Estimates, from a fitted model

For each compound: ML-estimated band-gap energy [eV]; ML-estimated Debye temperature θ_D [kelvin]
CsTbGeS4: 3.22, 200
AgAsH2O4: 3.33, 252
CaIBiO2: 3.21, 202
Li2In1.2Ga0.8SiS6: 3.70, 302
Al2Si2O7: 8.30, 805
Cu16H8S2I2N2: 1.95, 238
lead(IV) sulfide (space group Pbca): 1.10, 201
NbCuS3: 1.07, 267
CsYS1.8O0.2: 3.63, 257
Tl2GeSe3 (space group Imm2): 1.34, 125
Sn3P4: 0.87, 287
Ti0.97Sn0.03Se2: 0.05, 228
Si2Se3: 2.47, 180
CsCd0.05Hg0.95SbSe3: 1.70, 122
PtGe3P0.6Sb2.4: 0.39, 282
Sr1.4Ba0.6PbO4: 1.86, 321
K2.94Rb0.06LuSi2O7: 5.84, 422
TiSe0.5S1.5: 0.47, 293
Ga2SnPbSe6: 1.69, 181
ZrClO: 1.41, 287
TiO3: 3.00, 530
BaZnTe2O6: 3.71, 255
Ba0.01F2Pd0.99: 3.18, 265
RbY0.8La0.2Se2O6: 4.86, 259